Rough figures, taken from calculations and perturbed at random

4H-carborundum (#186), complex formed by substitutional boron on the silicon site and a silicon vacancy
functional: approximate HSE06
remark: B_Si–v_Si(-4) may not be converged; B_Si–v_Si can rearrange into a lower defect
transition level below conduction band (-3/-4): 0.37 eV